Compound; Method; Remark; Dielectric constant κ (static)
non-crystalline Zr18.7Mg14.2Ba7.7O59.3; ML-DFT (r2SCAN); a learned potential made the glass; 17.1
non-crystalline Hf15.7La9.8Ta4.9Al4.5O65.1; ML-DFT (r2SCAN); a learned potential made the glass; 19.7
non-crystalline germanium-silicon-selenium (46 at.% Ge, 13 at.% Si and 41 at.% Se); ML-DFT (r2SCAN); a learned potential made the glass; 16.4
amorphous Al83Si12Hf5 oxide; ML-DFT (r2SCAN); a learned potential made the glass; 8.5